| compound | space group | theory | m_e* [m0] |
|---|---|---|---|
| I₉Rb₃Rh₂ | Cm | ML-DFT (r2SCAN) | 0.90 |
| I₅K₃Rb₂ | C2/m | ML-r2SCAN+rVV10 | 0.35 |
| C₅H₉BrOS | P2₁/c | ML-r2SCAN+rVV10 | 4.4 |
| S₄SeTe₂Y₄ | C2/m | ML-r2SCAN+rVV10 | 0.52 |